{"compound": "monoclinic Cs3CeY2Se6", "space_group": "C2/m", "method": "ML-DFT-HSE06", "predicted band gap [eV]": 2.77}
{"compound": "monoclinic Cu2AgP2", "space_group": "P21/c", "method": "ML-DFT-HSE06", "predicted band gap [eV]": 0.26}
{"compound": "C14H12S6", "space_group": "C2", "method": "ML-G0W0 with spin-orbit coupling", "predicted band gap [eV]": 3.84}
{"compound": "monoclinic Co4Sn3Ge3Te6", "space_group": "P2/c", "method": "ML-evGW0", "predicted band gap [eV]": 0.70}
{"compound": "monoclinic R-13B1", "space_group": "P21/c", "method": "ML-DFT-HSE06", "predicted band gap [eV]": 6.63}
{"compound": "rhombohedral LaLuYO3(OH)Se", "space_group": "R-3m", "method": "ML-DFT-HSE06", "predicted band gap [eV]": 3.13}
{"compound": "trigonal Ti3Fe5LaSn3", "space_group": "P3m1", "method": "ML-DFT-HSE06", "predicted band gap [eV]": 0.00}
{"compound": "monoclinic C17H12O3S", "space_group": "P21", "method": "ML-DFT-HSE06", "predicted band gap [eV]": 3.59}
{"compound": "trigonal Ac4GaAl3N8", "space_group": "P3121", "method": "ML-DFT-HSE06", "predicted band gap [eV]": 3.18}
{"compound": "Y4Ni4Pt2S9", "space_group": "I-42m", "method": "ML-DFT-HSE06", "predicted band gap [eV]": 0.78}
{"compound": "monoclinic BaHo2Ta2O9", "space_group": "C2", "method": "ML-HSE06+D3", "remark": "4f levels left out", "predicted band gap [eV]": 5.12}
{"compound": "Ge2Si2Se6", "space_group": "R-3", "method": "ML-HSE06+D3", "predicted band gap [eV]": 1.47}
{"compound": "monoclinic Li2PbSrF8", "space_group": "C2/m", "method": "ML-DFT-HSE06", "predicted band gap [eV]": 5.16}
{"compound": "tetragonal HfZnPN", "space_group": "P4/nmm", "method": "ML-DFT-HSE06", "predicted band gap [eV]": 0.79}
{"compound": "orthorhombic In4Ga2Bi", "space_group": "Cmmm", "method": "ML-GW (G0W0@HSE06)", "predicted band gap [eV]": 0.32}
{"compound": "tetragonal CdHfTa2O8", "space_group": "P-421m", "method": "ML-DFT-HSE06", "predicted band gap [eV]": 4.82}